Learned estimates of DFT results (not simulated directly)

ML-r²SCAN+rVV10 with HSE06 band edges gives erbium at the mercury position (Er_Hg) in Cd2HgSe2S [#36] (remark: further charges may be stable; 4f levels left out) a transition level above valence band (+1/0) of 1.2 eV.

ML-DD-RSH-CAM predicts that chromium at the aluminum position (Cr_Al) in AlZnAsS [#160] (remark: further charges may be stable) has a transition level above valence band (+1/0) of 0.2 eV.

ML-hybrid DFT (HSE06) gives lanthanum at the strontium position (La_Sr) in strontium gallate (SrGa2O4) [#14] (remark: further charges may be stable) a transition level above valence band (+1/0) of 4.8 eV.

ML-DD-RSH-CAM gives interstitial H in In3GaO6 [R-3] (remark: further charges may be stable) a transition level above valence band (+1/0) of 4.1 eV.

ML-hybrid DFT (HSE06) gives a lithium vacancy (V_Li) in tetralithium pyrophosphate (Li4P2O7) [#2] (remark: further charges may be stable) a transition level above valence band (+1/0) of 0.1 eV.

ML-DD-RSH-CAM predicts that Te on As's site in CAsOF7 [P21/m] (remark: further charges may be stable) has a transition level above valence band (+1/0) of 6.7 eV.

ML-r²SCAN+rVV10 with HSE06 band edges predicts that fluorine at the selenium position (F_Se) in CuYCaTeSe2 [#63] (remark: further charges may be stable) has a transition level above valence band (+1/0) of 1.4 eV.

ML-DD-RSH-CAM predicts that a hydrogen interstitial (H_i) in HfLiSbS4 [#74] (remark: further charges may be stable) has a transition level above valence band (+1/0) of 1.4 eV.

ML-r²SCAN with HSE06 band edges gives tin at the manganese position (Sn_Mn) in PdMnO4 [#12] (remark: further charges may be stable) a transition level above valence band (+1/0) of 0.4 eV.

ML-r²SCAN+rVV10 with HSE06 band edges gives samarium at the zinc position (Sm_Zn) in ordered Zn0.5Cd0.5O [#31] (remark: further charges may be stable; 4f levels left out) a transition level above valence band (+1/0) of 1.4 eV.

ML-hybrid DFT (HSE06) predicts that cobalt at the lithium position (Co_Li) in BeLiN [#14] (remark: further charges may be stable) has a transition level above valence band (+1/0) of 2.3 eV.

ML-r²SCAN with HSE06 band edges predicts that interstitial yttrium (Y_i) in Y6Gd2Te3O9 [#8] (remark: further charges may be stable) has a transition level above valence band (+1/0) of 1.8 eV.

ML-DD-RSH-CAM gives interstitial O in CdCoGaO4 [R3m] (remark: further charges may be stable) a transition level above valence band (+1/0) of 1.6 eV.

ML-r²SCAN+rVV10 with HSE06 band edges predicts that interstitial sodium (Na_i) in Na2O7Se2 [#32] (remark: further charges may be stable) has a transition level above valence band (+1/0) of 3.8 eV.

ML-hybrid DFT (HSE06) predicts that an indium-on-copper antisite defect (In_Cu) in InCu2BSe4 [#82] (remark: further charges may be stable) has a transition level above valence band (+1/0) of 1.2 eV.

ML-DD-RSH-CAM gives interstitial chromium (Cr_i) in CrInS2 [#8] (remark: further charges may be stable) a transition level above valence band (+1/0) of 0.9 eV.